Surrogate-model predictions

At the ML-predicted r2SCAN level, diffusing As interstitials [+1] in θ-Al2O3 shows a migration enthalpy of 0.5 eV.

At the estimated HSE06 level, As migration by the interstitial mechanism in SiC [F-43m] (3C, charge +3) shows a hopping barrier for long-range diffusion of 3.6 eV.

According to ML-r2SCAN, interstitial Re diffusion in SiGe [F-43m] (ordered zinc-blende, charge -1) has a migration energy of 1.42 eV.